1. Pm-3m NdCd(110)/Pnma Sr3SiO(100) Schottky contact: ML-r2SCAN+rVV10 with HSE06 band edges (remark: this method failed a lab check; 4f levels left out) barrier height Φ_Bn 0.5 eV
2. P42/mnm MoO2(100)/P42/nmc HgI2(001) Schottky contact: ML-r2SCAN+rVV10 with HSE06 band edges (remark: this method failed a lab check) barrier height Φ_Bn 1.4 eV